Surrogate-model predictions

ML-r²SCAN+rVV10 predicts that the Ta(100)/Ga2AsP(100) [zincblende (110)] interface (remark: this method failed a lab check: work of separation) has an interface separation energy of 3.44 J m-2.
ML-r²SCAN+rVV10 predicts that the cubic LaAlO3(110)/Na2Se(110) interface has an interface separation energy of 0.79 J m-2.
ML-r²SCAN+rVV10 gives the TaN(11-20) [P-62m]/FeNi3(110) interface an interface separation energy of 2.94 J m-2.
ML-r²SCAN+rVV10 gives the Al(111)/orthorhombic BaTiO3(100) interface (remark: this method failed a lab check: work of separation) an interface separation energy of 1.37 J m-2.
ML-r²SCAN+rVV10 gives CuAu(101) on GaN(11−20) (wurtzite structure) (remark: this method failed its lab check) a work of interfacial separation per unit area of 1.42 J m-2.
ML-r²SCAN+rVV10 gives P6/mmm ScB2(0001) on P-3m1 CaZn2As2(0001) (remark: this method failed a lab check: work of separation) an interface separation energy of 2.2 J m-2.
ML-r²SCAN+rVV10 predicts that the Ta(111)/RbLaO2(10-14) interface (remark: this method failed a lab check: work of separation) has an interface separation energy of 1.64 J m-2.
ML-r²SCAN+rVV10 predicts that the PtAl(111)/Ru(0001) interface has an interface separation energy of 3.89 J m-2.
ML-r²SCAN+rVV10 predicts that the Pt(100)/Zr3AlN(001) interface has an interface separation energy of 5.82 J m-2.
ML-r²SCAN+rVV10 predicts that P-6m2 WC(10-10) on Fm-3m Ag(111) has an interface separation energy of 2.35 J m-2.
ML-r²SCAN+rVV10 predicts that Al(001) on TiAl-terminated Ti3AlN(001) (antiperovskite structure) (remark: this method has passed no lab check, and failed one on pairs that react) has a work of interfacial separation per unit area of 2.46 J m-2.
ML-r²SCAN+rVV10 gives Fm-3m HfB12(111) on P-6m2 ZrTe(10-11) an interface separation energy of 3.82 J m-2.